monoclinic Rh$_{2}$Pt$_{12}$In$_{5}$Hf$_{3}$Y$_{3}$ [C2/m, no. 12]
functional: ML-r2SCAN
universal anisotropy index: 0.36

rhombohedral Pd$_{4}$Ca$_{3}$ [R$\bar{3}$, no. 148]
functional: ML-r2SCAN
universal anisotropy index: 0.46

C4CrTe8 [I4/mmm]
functional: ML-r2SCAN+rVV10
universal anisotropy index: 5.4

tetragonal Ru$_{2}$EuGe$_{2}$ [I4/mmm, no. 139]
functional: ML-r2SCAN
universal anisotropy index: 0.281

hexagonal Sn$_{2}$Co$_{3}$La [P6$_{3}$/mmc, no. 194]
functional: ML-r2SCAN
universal anisotropy index: 0.58

orthorhombic CoKAg$_{2}$F$_{6}$ [Immm, no. 71]
functional: ML-r2SCAN+U
universal anisotropy index: 2.00

Ca2IrO3 [Immm]
functional: ML-r2SCAN
universal anisotropy index: 1.31

monoclinic InCuSrSe$_{3}$ [P2$_{1}$/m, no. 11]
functional: ML-r2SCAN
universal anisotropy index: 0.57

tetragonal IrRuLu$_{2}$ [P4/mmm, no. 123]
functional: ML-r2SCAN
universal anisotropy index: 0.115

orthorhombic Ga$_{2}$InPbBa [Imm2, no. 44]
functional: ML-r2SCAN
universal anisotropy index: 0.73

tetragonal ordered YMg$_{0.5}$Zn$_{0.5}$ [P4/mmm, no. 123]
functional: ML-r2SCAN
universal anisotropy index: 1.86

tetragonal CuPdHfSc [I4$_{1}$md, no. 109]
functional: ML-r2SCAN
universal anisotropy index: 0.280